Ge/Si0.78125Ge0.21875 on GaAs(001) / ML-HSE06 with spin–orbit coupling (remark: this method failed a lab check) / ΔE<sub>c</sub> (Si<sub>0.78125</sub>Ge<sub>0.21875</sub> relative to Ge) -0.54 eV
Ga<sub>0.5</sub>Al<sub>0.5</sub>As/MgS heterojunction (substrate: InP(001)) / ML-HSE06 with spin–orbit coupling (remark: this method failed a lab check) / ΔE<sub>c</sub> (MgS relative to Al<sub>0.5</sub>Ga<sub>0.5</sub>As) 0.30 eV
InP<sub>0.625</sub>As<sub>0.375</sub>/InP<sub>0.375</sub>As<sub>0.625</sub> heterojunction (substrate: InP(001)) / ML-HSE06 with spin–orbit coupling (remark: this method failed a lab check) / ΔE<sub>c</sub> (InAs<sub>0.625</sub>P<sub>0.375</sub> relative to InAs<sub>0.375</sub>P<sub>0.625</sub>) -0.12 eV
Ga<sub>0.8125</sub>Al<sub>0.1875</sub>N/CdO heterojunction (substrate: In<sub>0.3125</sub>Al<sub>0.6875</sub>N(0001)) / ML-HSE06 with spin–orbit coupling (remark: this method failed a lab check) / ΔE<sub>c</sub> (CdO relative to Al<sub>0.1875</sub>Ga<sub>0.8125</sub>N) -1.56 eV
Ge/AlAs0.75P0.25 on Si0.25Ge0.75(110) / ML-HSE06 with spin–orbit coupling (remark: this method failed a lab check) / ΔE<sub>c</sub> (AlAs<sub>0.75</sub>P<sub>0.25</sub> relative to Ge) -0.14 eV
Ga<sub>0.1875</sub>Al<sub>0.8125</sub>Sb/Hg<sub>0.375</sub>Cd<sub>0.375</sub>Mg<sub>0.25</sub>S<sub>0.625</sub>Se<sub>0.375</sub> heterojunction (substrate: GaSb(001)) / ML-HSE06 with spin–orbit coupling (remark: this method failed a lab check) / ΔE<sub>c</sub> (Hg<sub>0.375</sub>Cd<sub>0.375</sub>Mg<sub>0.25</sub>S<sub>0.625</sub>Se<sub>0.375</sub> relative to Al<sub>0.8125</sub>Ga<sub>0.1875</sub>Sb) -1.28 eV
Ga<sub>0.125</sub>In<sub>0.875</sub>As/In<sub>0.0625</sub>Al<sub>0.5</sub>Ga<sub>0.4375</sub>As heterojunction (substrate: GaAs(001)) / ML-HSE06 with spin–orbit coupling (remark: this method failed a lab check) / ΔE<sub>c</sub> (In<sub>0.0625</sub>Al<sub>0.5</sub>Ga<sub>0.4375</sub>As relative to In<sub>0.875</sub>Ga<sub>0.125</sub>As) 0.96 eV
GaSb/In<sub>0.1875</sub>Al<sub>0.8125</sub>As<sub>0.5625</sub>Sb<sub>0.4375</sub> heterojunction (substrate: InP(001)) / ML-HSE06 with spin–orbit coupling (remark: this method failed a lab check) / ΔE<sub>c</sub> (In<sub>0.1875</sub>Al<sub>0.8125</sub>As<sub>0.5625</sub>Sb<sub>0.4375</sub> relative to GaSb) 0.04 eV
Hg0.3125Zn0.6875S0.3125Se0.6875/Si0.15625Ge0.8125Sn0.03125 on Ge(110) / ML-HSE06 with spin–orbit coupling (remark: this method failed a lab check) / ΔE<sub>c</sub> (Si<sub>0.15625</sub>Ge<sub>0.8125</sub>Sn<sub>0.03125</sub> relative to Hg<sub>0.3125</sub>Zn<sub>0.6875</sub>S<sub>0.3125</sub>Se<sub>0.6875</sub>) 0.41 eV
AlAs0.6875P0.3125/Zn0.875Mg0.125Se on GaAs(001) / ML-HSE06 with spin–orbit coupling (remark: this method failed a lab check) / ΔE<sub>c</sub> (Zn<sub>0.875</sub>Mg<sub>0.125</sub>Se relative to AlAs<sub>0.6875</sub>P<sub>0.3125</sub>) 0.01 eV
Ga<sub>0.25</sub>In<sub>0.75</sub>As/ZnSe heterojunction (substrate: Zn<sub>0.875</sub>Cd<sub>0.125</sub>S(001)) / ML-HSE06 with spin–orbit coupling (remark: this method failed a lab check) / ΔE<sub>c</sub> (ZnSe relative to In<sub>0.75</sub>Ga<sub>0.25</sub>As) 0.70 eV
GaSb/Al0.375Ga0.625Sb on Al0.0625Ga0.9375Sb(001) / ML-HSE06 with spin–orbit coupling (remark: this method failed a lab check) / ΔE<sub>c</sub> (Al<sub>0.375</sub>Ga<sub>0.625</sub>Sb relative to GaSb) 0.31 eV